Estimates from a network trained on simulations for materials that may not exist (not calculations).

[ML-r2SCAN] yttrium monosulfide/gallium antimonide (110) stack: interface energy = 0.4 J/m²
[ML-HSE06] VO(AsO4) (P4/n): predicted band gap = 3.6 eV
[ML-HSE06 + spin-orbit coupling] In0.4375Al0.0625Ga0.5As/In0.5Al0.5As0.625Sb0.375 on InP(001) (remark: this method failed a lab check): hole barrier from the first layer into the second = -0.3 eV
[ML-r2SCAN with HSE06 band edges] magnesium vanadium nitride Mg2VN3 (Cmc21, orthorhombic), interstitial hydrogen (remark: further charges may be stable): transition level above valence band (+1/0) = 2.3 eV
[ML-r2SCAN+rVV10] amorphous Si–Te–Se (4 at.% Si, 43 at.% Te and 53 at.% Se) (remark: a learned potential made the glass): Young's modulus = 16 GPa
[ML-r2SCAN+rVV10] amorphous As–Te–Se (3 at.% As, 8 at.% Te and 89 at.% Se) (remark: a learned potential made the glass): Young's modulus = 12 GPa
[ML-r2SCAN] Pb2Y7NdCaO15 (P-1, triclinic): hole mass = 2.4 m_e
[ML-HSE06] scandium zinc antimonide Sc5ZnSb3 (Aem2, orthorhombic): predicted band gap = 0.0 eV
[ML-r2SCAN+rVV10 with HSE06 band edges] Pm-3m BaSnO3(100) on R-3m SnSb2Te4(0001): valence offset (film less substrate) = -1.7 eV
[ML-r2SCAN] vanadium scandium silicide VSc2Si (Fm-3m, cubic): bulk modulus = 91 GPa
[ML-r2SCAN] strontium iron tin nitride Sr2Fe2Sn2N (C2/m, monoclinic): plasma frequency = 1.9 eV
[ML-r2SCAN+rVV10] silica(100) (I-42d) covered by titanium aluminide (101) (remark: this method failed a lab check): work of separation = 2.6 J/m²
[ML-r2SCAN] Ca5Si3/AlGaN2(000-1) stack: interface energy = 0.9 J/m²
[ML-r2SCAN+rVV10] lithium gallium telluride (LiGaTe2) (P41212, tetragonal), (001) slab: ionization potential = 5.5 eV
[ML-HSE06] Rb6BrCl5 (C2/m, monoclinic): predicted band gap = 6.1 eV
[ML-r2SCAN+rVV10 with HSE06 band edges] zinc tin arsenide (100)/Sr3P2O8(01-12) heterojunction: valence offset (film less substrate) = 3.8 eV